NNa3O3Se (R3c, no. 161), N on the O site | ML-DD-RSH-CAM (remark: further charges may be stable) | E(0/1−) - E_VBM 4.73 eV
Sr3Au on amorphous HfO2 | ML-r²SCAN (remark: a learned potential made the glass; this method failed a lab check) | effective work function 3.24 eV
film of cubic LaPb3 (110) on tetragonal SrAu2O4 (110) | ML-r2SCAN+rVV10 with HSE06 band edges (remark: this method failed a lab check) | n-type barrier height 1.00 eV
AsBSi2 (010) (Pna21, no. 33) | ML-r²SCAN | ionization potential 4.95 eV
In0.0625Al0.5Ga0.4375N–AlGaN (12.5% Al) heterointerface, coherently strained to (0001)-oriented GaN | ML-HSE06 + SOC (remark: this method failed a lab check) | band offset CBM(Al0.125Ga0.875N) − CBM(In0.0625Al0.5Ga0.4375N) -0.23 eV
a-SiO2–TiO2 (66 mol% SiO2, 34 mol% TiO2) | ML-HSE06 (remark: a learned potential made the glass) | predicted Eg including tail states 4.75 eV
MgAl18Ge16P2 (R3m), (01-12) surface | ML-r²SCAN | ionization potential 4.89 eV
YB12/Ge (100) Schottky junction | ML-r²SCAN | interfacial energy per unit area (γ_int) 1.55 J m-2